Surrogate-model predictions

crystal; symmetry; system; functional; remark; result
hexagonal BN; -; defect pair of a vanadium interstitial and boron-site barium; ML-predicted HSE06; -; E_bind for (Ba_{B}-vanadiumᵢ)⁰ from Ba_{B}⁻ + vanadiumᵢ⁺ (energy released on pairing) 2.45 eV
alpha-quartz SiO₂; -; (Kᵢ–Sr_{Si}) defect complex; estimated HSE06; -; E_bind for Fermi level at the valence band maximum (energy released on pairing) -0.41 eV
La₂O₃; P-3m1; diffusion of interstitial tantalum, hexagonal, charge state +3; estimated HSE06; -; migration barrier 1.71 eV
zinc-blende GaAs; F-43m; B on Ga's site next to interstitial vanadium (V, which isn't a vacancy); ML-estimated HSE06; -; E_bind for Fermi level at the conduction band minimum (energy released on pairing) 0.26 eV
InP; -; defect pair of a vanadium interstitial and indium-site molybdenum; ML-HSE06; shallow levels aren't counted; ε(+/0) − E_v 0.97 eV
Al₂O₃; C2/m; migration of the Re_{Al}–V_{Al} pair, θ-phase, charge state -3; surrogate r2SCAN; -; migration barrier 2.91 eV
ZrSiO₄; I4₁/amd; diffusion of interstitial nitrogen, zircon-type, charge state -1; ML-r2SCAN; -; migration barrier 1.19 eV
4H-SiC; P6₃mc; (Cᵢ–Zn_{C}) defect complex; ML-HSE06; shallow levels aren't counted; ε(2+/+) − E_v 1.04 eV
HfSiO4; I41/amd; Ag on Hf's site next to As on Hf's site; surrogate HSE06; -; E_bind for (Ag_{Hf}-As_{Hf})²⁻ from Ag_{Hf}³⁻ + As_{Hf}⁺ (energy released on pairing) 1.23 eV
wurtzite ZnO; P63mc; Al on Zn's site next to Be on Zn's site; surrogate HSE06; -; E_bind for neutral pair from neutral constituents (energy released on pairing) -0.02 eV
AlN; -; (Clᵢ–V_{Al}) defect complex; ML-HSE06; -; E_bind for Fermi level at the conduction band minimum (energy released on pairing) 0.09 eV
ceria (CeO2); Fm-3m; vacancy of Ce next to a vacancy of O; ML-estimated HSE06; -; E_bind for (V_{Ce}-V_{O})²⁻ from V_{Ce}⁴⁻ + V_{O}²⁺ (energy released on pairing) 2.07 eV
polar orthorhombic HfO₂; Pca2₁; (Y_{Hf}–Fe_{Hf}) defect complex; ML-estimated HSE06; -; E_bind for (Fe_{Hf}-Y_{Hf})⁺ from Fe_{Hf}⁺ + Y_{Hf}⁰ (energy released on pairing) 0.39 eV
wurtzite GaN; P63mc; S on N's site next to a vacancy of Ga; ML-HSE06; shallow levels aren't counted; ε(+/0) − E_v 1.01 eV
monoclinic ZrO2; P21/c; Nb on Zr's site next to Nb on Zr's site; ML-HSE06; shallow levels aren't counted; ε(-/2-) − E_v 4.68 eV
Ge; -; (Re_{Ge}–C_{Ge}) defect complex; ML-HSE06; -; E_bind for neutral pair from neutral constituents (energy released on pairing) 0.45 eV
SnO₂; P4₂/mnm; diffusion of interstitial tantalum, rutile, charge state +4; ML-predicted r2SCAN; -; migration barrier 1.26 eV
beta-Ga2O3; C2/m; Mo on Ga's site next to Ti on Ga's site; ML-predicted HSE06; -; E_bind for (Mo_{Ga}-Ti_{Ga})⁺ from Mo_{Ga}⁰ + Ti_{Ga}⁺ (energy released on pairing) 0.06 eV
tetragonal TiSrO₃; I4/mcm; (Mn_{Sr}–Al_{Ti}) defect complex; estimated HSE06; shallow levels aren't counted; ε(3+/2+) − E_v 0.31 eV
Si; -; (Liᵢ–Te_{Si}) defect complex; surrogate HSE06; -; E_bind for (Te_{Si}-Liᵢ)²⁺ from Te_{Si}⁺ + Liᵢ⁺ (energy released on pairing) -0.24 eV
TiO₂; P4₂/mnm; diffusion of interstitial fluorine, rutile, charge state +1; ML-r2SCAN; -; migration barrier 1.56 eV
2H-MoS₂; P6₃/mmc; (Ni_{Mo}–Be_{Mo}) defect complex; ML-estimated HSE06; -; E_bind for (Be_{Mo}-Ni_{Mo})⁻ from Be_{Mo}⁻ + Ni_{Mo}⁰ (energy released on pairing) 0.63 eV
rutile GeO2; P42/mnm; K on Ge's site next to Y on Ge's site; ML-estimated HSE06; shallow levels aren't counted; E_c − ε(3-/4-) 1.32 eV
2H-WS2; P63/mmc; Al on W's site next to Ca on W's site; ML-predicted HSE06; shallow levels aren't counted; ε(-/2-) − E_v 0.67 eV